Formula	Method	Result
R-3m RbLaS2(10-14) on Cmc21 BaZnF4(010)	ML-r2SCAN+rVV10 with HSE06 band edges	valence band step from BaZnF4 to RbLaS2 4.10 eV
Fm-3m KI(100) on a Fd-3m La2Zr2O7(110) substrate	ML-r2SCAN+rVV10 with HSE06 band edges	valence band step from La2Zr2O7 to KI 0.82 eV
Fm-3m K2PdCl6(100) on an I4mm Pb2ZrTiO6(110) [perovskite (100)] substrate	ML-r2SCAN+rVV10 with HSE06 band edges	valence band step from Pb2ZrTiO6 to K2PdCl6 -1.50 eV
P4/nmm Ba2OTe(001) on a F-43m InSb(110) substrate	ML-r2SCAN+rVV10 with HSE06 band edges	valence band step from InSb to Ba2OTe -0.93 eV
R-3m Sb2Te3(0001) on a Pna2_1 ZnGeN2(010) substrate	ML-r2SCAN+rVV10 with HSE06 band edges	valence band step from ZnGeN2 to Sb2Te3 1.48 eV
Pbam Ca2SnO4(101) on a Pmn2_1 Cu2MgSiS4(010) substrate	ML-r2SCAN+rVV10 with HSE06 band edges	valence band step from Cu2MgSiS4 to Ca2SnO4 -1.76 eV
R-3m GeSb2Te4(0001) on a Pbca HfO2(011) substrate	ML-r2SCAN+rVV10 with HSE06 band edges	valence band step from HfO2 to GeSb2Te4 2.57 eV
F-43m BeS(110) on a Pnma CaSc2O4(100) substrate	ML-r2SCAN+rVV10 with HSE06 band edges	valence band step from CaSc2O4 to BeS 0.27 eV
R-3 ZnSnF6(01-12) on a Fd-3m Ag2MoO4(111) substrate	ML-r2SCAN+rVV10 with HSE06 band edges	valence band step from Ag2MoO4 to ZnSnF6 -5.11 eV
Cmce LaOS(201) on a P6_3mc CdSe(11-20) substrate	ML-r2SCAN+rVV10 with HSE06 band edges	valence band step from CdSe to LaOS 0.60 eV
R-3m Bi2Te3(0001) on P2/c InTaO4(110)	ML-r2SCAN+rVV10 with HSE06 band edges	valence band step from InTaO4 to Bi2Te3 2.37 eV
Cc Ga2Se3(010) on an I4mm BaSrTi2O6(110) [perovskite (100)] substrate	ML-r2SCAN+rVV10 with HSE06 band edges	valence band step from BaSrTi2O6 to Ga2Se3 2.16 eV